Every entry in this file is a machine-learned estimate of what the listed functional would return, not a calculated or measured result. Some random noise has been added.

The trap binding energy (last interstitial only, all species neutral, positive if trapped) for Ni at an interstitial site attached to the vacancy-centred Bi3V cluster in diamond-cubic Ge (Fd-3m), according to surrogate HSE, is 1.16 eV.
As for a gold–chromium defect pair (Au$_{\mathrm{Ge}}$–Cr$_{\mathrm{i}}$) in zinc-blende Si$_{0.5}$Ge$_{0.5}$ (an ordered alloy), the binding energy (positive if they attract) (between neutral defects) with surrogate HSE comes out at 1.3 eV.
Modelling a Li_Mg-Re_Mg pair in B1 MgO with surrogate HSE, one finds that the E_bind (energy released on pairing) for neutral pair from neutral constituents is 4.7 eV.
Checked the surrogate HSE association energy for neutral pair from neutral constituents (> 0 is attractive) for an interstitial O atom complexed with Te substituting for P in gallium phosphide and got 0.9 eV.
For As on Si's site next to interstitial N in zinc-blende SiGe (F-43m, an ordered alloy), the binding energy (neutral defects, positive means attraction) expected from surrogate HSE is 0.9 eV.
Property: binding energy Eb (neutral pair from neutral constituents, positive means attraction); system: the Au_i-B_i complex in quartz-type GeO2; surrogate HSE value: about 2.1 eV.
For the Pt(001)/WO3(010) stack with 5.4 atoms of F per square nanometre between the layers (remark: this method failed a lab check: a work of adhesion's change between two substrates), the work of adhesion (energy per area to part the interface into relaxed surfaces, leaving the impurity where the energy is lower) expected from surrogate r2SCAN+rVV10 is 1.4 J/m^2.
Evaluating the relaxed work of adhesion for the W(110)/Nb2O5(111) junction incorporating 4.0e14 N atoms per square centimetre (remark: not checked against measurements) with surrogate r²SCAN gives 1.0 J/m^2.
With the surrogate r²SCAN functional, the minimum segregation energy (interface minus semiconductor interior, at the most favourable site) for interstitial Ni at the junction of VGe2 and Si(111) (remark: an idealized interface) works out to -1.9 eV.
Note on a nearest-neighbor Be_W–Mn_W pair in tungstenite (tungsten disulfide) (P6_3/mmc, hexagonal): complex binding energy (energy cost of separating the pair) for neutral defects with surrogate HSE is 1.0 eV.
What does surrogate r²SCAN give for the relaxed work of separation (impurity left on the energetically preferred surface) of In(101) on MgB2(10-11) with 1.00 ML of F trapped beneath the film (remark: not checked against measurements)? 0.1 J/m^2.
